ML estimates for real and hypothetical materials

compound & symmetry & case & method & remark & result \\
\hline
Cd₃Si₂Ag₆SnTe₁₂ & #2 & - & ML-r²SCAN+rVV10 & - & κL (avg., isotopically pure, 300 K, r2SCAN-BTE) 0.41 W/m-K \\
amorphous Sb oxide & - & - & ML-r²SCAN & a learned potential made the glass & formation energy -1.75 eV atom⁻¹ \\
HfAl14 & P42/mnm & - & ML-r²SCAN & - & plasma energy 5.30 eV \\
Rb₇NaV₈Bi₁₆O₄₈ & #2 & - & ML-HSE06 & - & estimated E_gap 3.99 eV \\
Ba₃V₂O₈ & #166 & H in an interstitial position & ML-r²SCAN with HSE06 band edges & further charges may be stable & ε(-/0) − Ev 4.68 eV \\
CaSc₂TiO₆ & #146 & La substitutional on Sc, defect formation energy minimized over growth conditions & ML-r²SCAN with HSE06 band edges & further charges may be stable & defect formation energy at mid-gap 1.32 eV \\
PrCrWO₆ & #163 & Pr vacancy diffusion, ion charge: 3, path: the easiest & ML-HSE06 on a learned potential's paths & - & Em 3.20 eV \\
cubic CsPbCl₃(100) on top of rhombohedral Sb(0001) & - & - & ML-r²SCAN+rVV10 & this method failed a lab check & interface separation energy 0.29 J m-2 \\
KTaO3/YSc0.5In0.5O3 on KTa0.5Sb0.5O3(001) & - & - & an ML model of a dielectric-dependent hybrid with spin–orbit coupling & this method failed a lab check & CBM of the second layer relative to the first layer 2.63 eV \\
LaTaO₄ & #14 & H in an interstitial position & an ML model of the study of a defect (r²SCAN, against HSE06's band edges) & further charges may be stable & defect formation energy at mid-gap under the most favorable growth conditions 0.13 eV \\
KGdO₂ & #166 & 300 K & ML-r²SCAN & - & lattice thermal conductivity κl in the absence of isotopic disorder 7.6 W/m-K \\
CdLa₂O₄ & #12 & (2 0 1) slab, from the bulk band edges & ML-HSE06 & - & ionisation energy 6.00 eV \\
Pb(111) on AlF3(10−10) (rhombohedral trifluoride structure) & - & - & ML-r²SCAN+rVV10 & this method failed a lab check & work of interfacial separation per unit area 0.19 J m-2 \\
KNa₂NpSe₄ & #69 & - & ML-r²SCAN & - & formation energy from the elements -1.37 eV atom⁻¹ \\
Sr₂SiO₄ & #62 & antisite O on the Sr sublattice & an ML model of the study of a defect (r²SCAN, against HSE06's band edges) & further charges may be stable & defect formation energy at mid-gap under the most favorable growth conditions 3.03 eV \\
BaCr₂O₇ & #4 & - & ML-r²SCAN & - & high-frequency dielectric constant ε∞ 3.11 \\
OsSr gate on HfO₂, interfacial oxygen 7 nm⁻² & - & - & ML-r²SCAN & a learned potential made the glass & unrelaxed W_sep 2.65 J m-2 \\
Sc₅HfN₅ & #12 & N vacancy diffusion, path: the easiest & ML-r²SCAN on a learned potential's paths & - & Em 3.86 eV \\
CuIn₂VTe₄ & #5 & (0 0 1) slab & ML-r²SCAN+rVV10 & - & surface energy γ 0.30 J m-2 \\
Li₂NbSbH₄O₈ & #33 & - & ML-HSE06 & - & high-frequency dielectric constant ε∞ 2.94 \\
Ga₀.₀₆₂₅In₀.₉₃₇₅P/AlSb₀.₁₂₅As₀.₈₇₅ heterostructure, strained to InP (001) & - & - & ML-HSE06 with spin–orbit coupling & this method failed a lab check & CBM of the second layer relative to the first layer 0.36 eV \\
P63/mmc WS2(0001) on Fm-3m Xe(110) & - & - & ML-r²SCAN+rVV10 with HSE06 band edges & - & VBM of the film relative to the substrate 2.61 eV \\
Ag₂AuF₆ & #15 & - & ML-r²SCAN & - & formation energy from the elements -1.22 eV atom⁻¹ \\
amorphous Zn-In-Al-O (cation ratio Zn:In:Al = 55:36:9) & - & - & ML-r²SCAN+rVV10 & a learned potential made the glass & Young modulus 101 GPa \\
NaMgNO₃ & #62 & - & ML-HSEsol & - & high-frequency dielectric constant ε∞ 2.35 \\
tetragonal Sn(100)/cubic AgBr(100) stack & - & - & ML-r²SCAN+rVV10 with HSE06 band edges & this method failed a lab check & n-type Schottky barrier 1.01 eV \\
MgNb₅Ru₇Cl₅O₂₀ & #65 & - & ML-r²SCAN & - & formation energy from the elements -1.88 eV atom⁻¹ \\
ZnBe(ZrN₂)₂ & #122 & - & ML-r²SCANh & - & formation energy from the elements -1.19 eV atom⁻¹ \\
La₂Cu₂Ga & #15 & neutral Cu vacancy, μ_Cu at the Cu-rich limit & ML-r²SCAN & - & E_f 0.59 eV \\
Fe(110) on NbB(111) (CrB structure) & - & - & ML-r²SCAN+rVV10 & this method failed a lab check & work of interfacial separation per unit area 4.60 J m-2 \\
I41md TaAs(103) on Pnma SnS(100) & - & - & ML-r²SCAN+rVV10 & this method failed a lab check & interface separation energy 0.51 J m-2 \\
RbAs₃H₈ & #63 & - & ML-r²SCAN & - & bulk modulus B0 9.7 GPa \\